These calculated values have been blurred a little, so none is exact.

When Na_Zn–N_O in B4 ZnO (remark: the host may rearrange around N_O(+3); a level of Na_Zn may be missing) is treated with approximate r2SCAN meta-GGA, the pairing energy (isolated defects minus complex) for N_O^••• + Na_Zn′ → (N_O-Na_Zn)^•• is 2.04 eV.
[approximate PBE0] The pairing energy (isolated defects minus complex) for Ge_Y^• + N_O^•••• → (Ge_Y-N_O)^••••• for N_O–Ge_Y in C-type Y2O3 (remark: Ge_Y–N_O(+5) may not be converged) is about 0.22 eV.
Note that the approximate HSE06 hybrid DFT pairing energy (isolated defects minus complex) for Fermi level at the conduction band minimum for O on C's site next to interstitial C in C (Fd-3m) is 7.3 eV.
According to approximate HSE06 hybrid DFT, the pairing energy (isolated defects minus complex) for Fermi level in the middle of the gap for S_Si–C_Si in diamond cubic Si (Fd-3m) equals 1.2 eV.
Checked the approximate HSE06 hybrid DFT pairing energy (isolated defects minus complex) for Al_C^• + B_C′ → (Al_C-B_C)^× for B_C–Al_C in diamond (C) and got 2.5 eV.
As for Mg on Hf's site next to Sc on Hf's site in HfO2 (Pca21) (remark: the host may rearrange around Mg_Hf–Sc_Hf(+1); the host may rearrange around Mg_Hf(+1)), the pairing energy (isolated defects minus complex) for Mg_Hf^• + Sc_Hf^× → (Mg_Hf-Sc_Hf)^• with approximate PBE0 comes out at about 0.6 eV.
Estimated pairing energy (isolated defects minus complex) for C_B^× + Si_B′ → (C_B-Si_B)′ for Si_B–C_B in hexagonal BN (approximate r2SCAN meta-GGA): -0.16 eV.
The pairing energy (isolated defects minus complex) for C_O^•••• + C_O^•••• → (C_O-C_O)^•••••••• obtained with approximate r2SCAN meta-GGA for C_O–C_O in α-Al2O3 (R-3c) (remark: C_O–C_O(+8) may not be converged; the host may rearrange around C_O–C_O(+8); C_O(+4) may not be converged; a level of C_O–C_O may be missing) is -2.30 eV.
As for Ge on La's site next to interstitial H in hexagonal La2O3 (P-3m1), the pairing energy (isolated defects minus complex) for Ge_La^• + H_i^• → (Ge_La-H_i)^•• with approximate HSE06 hybrid DFT comes out at about 0.8 eV.
Modelling V_As–Sn_Ga in zinc-blende GaAs (F-43m) (remark: Sn_Ga–v_As can rearrange into a lower defect; v_As can rearrange into a lower defect) with approximate r2SCAN meta-GGA, one finds that the pairing energy (isolated defects minus complex) for Sn_Ga^• + V_As^• → (Sn_Ga-V_As)^•• is about 1.01 eV.
As for H_i–B_Si in β-Si3N4, the pairing energy (isolated defects minus complex) for B_Si′ + H_i′ → (B_Si-H_i)′′ with approximate HSE06 hybrid DFT comes out at about -0.7 eV.
With exchange and correlation described by approximate HSE06 hybrid DFT, the pairing energy (isolated defects minus complex) for Fermi level in the middle of the gap for H_i–Nb_Ti in anatase TiO2 (I41/amd) is about -0.15 eV.
Entry for C_i–P_C in diamond (C) (remark: the host may rearrange around P_C–C_i(-1)): approximate HSE06 hybrid DFT pairing energy (isolated defects minus complex) for P_C^× + C_i′ → (P_C-C_i)′ = about 6.0 eV.
Next is Cl on O's site next to Zn on Cu's site in Cu2O (Pn-3m) (remark: the host may rearrange around Cl_O–Zn_Cu(-1); the host may rearrange around Cl_O(-1)), where approximate r2SCAN meta-GGA puts the pairing energy (isolated defects minus complex) for Cl_O′ + Zn_Cu^× → (Cl_O-Zn_Cu)′ at about 0.57 eV.
Applied to H_i–O_Se in 2H-WSe2, approximate HSE06 hybrid DFT gives the pairing energy (isolated defects minus complex) for O_Se^× + H_i^× → (O_Se-H_i)^× as 0.0 eV.
